Estimates for ideal, clean interfaces

Task: estimate the ML-predicted r2SCAN+rVV10 result for orthorhombic Pt$_3$Ge$_2$(100) with an orthorhombic CaAg(010) overlayer.
Answer: work of separation 2.87 J/m²